Machine-learning estimates, not calculations

Task: estimate the ML-predicted r2SCAN+rVV10 result for I4/mcm CuAl2(101) on P63/mmc AlTi4N3(0001).
Answer: work of separation 3.9 J/m^2

Task: estimate the ML-predicted r2SCAN+rVV10 result for a PbS(100)/Te(10-10) stack.
Answer: work of separation 0.3 J/m^2